## Th5AsSe4 (Immm)
ML-r2SCAN+rVV10 results
estimated band gap: 0.00 eV

## Zn2Ba2As2O (P6_3/mmc, No. 194), 300 K
ML-r2SCAN meta-GGA results
isotopically pure lattice thermal conductivity: 3.5 W/(m K)

## TaReTe3 (2L)
ML-r2SCAN+rVV10 results
remark: this method failed a lab check
work of separation: 0.346 J/m²

## RaSe5 (0 2 1) (Cmcm, No. 63)
ML-r2SCAN+rVV10 results
surface energy: 0.29 J/m²